ML-DFT-r2SCAN predicts that amorphous Si37La36Sr27 oxide (remark: a learned potential made the glass) has a formation energy per atom (ΔEf) of -3.36 eV atom⁻¹.
ML-r2SCAN+D3 gives glassy Te-As-S (28 at.% As and 25 at.% S, balance Te) (remark: a learned potential made the glass) a formation energy per atom (ΔEf) of 0.05 eV atom⁻¹.
ML-DFT-r2SCAN predicts that glassy SiTaON (28.9 at.% Si, 5.1 at.% Ta, 56.7 at.% O and 9.2 at.% N) (remark: a learned potential made the glass) has a formation energy per atom (ΔEf) of -2.58 eV atom⁻¹.
ML-DFT-r2SCAN predicts that glassy tantalum silicon lanthanum oxide (Si/(Ta+Si+La) = 0.32, La/(Ta+Si+La) = 0.19) (remark: a learned potential made the glass) has a formation energy per atom (ΔEf) of -3.11 eV atom⁻¹.
ML-DFT-r2SCAN gives amorphous Al65Y26Si9 oxide (remark: a learned potential made the glass) a formation energy per atom (ΔEf) of -3.29 eV atom⁻¹.
ML-DFT-r2SCAN predicts that amorphous Ta56As44 oxide (remark: a learned potential made the glass) has a formation energy per atom (ΔEf) of -2.49 eV atom⁻¹.
ML-r2SCAN+D3 gives glassy S-Ge-Te (36 at.% Ge and 9 at.% Te, balance S) (remark: a learned potential made the glass) a formation energy per atom (ΔEf) of -0.22 eV atom⁻¹.
ML-r2SCAN+D3 predicts that amorphous Ga19As19S26Te36 (remark: a learned potential made the glass) has a formation energy per atom (ΔEf) of -0.22 eV atom⁻¹.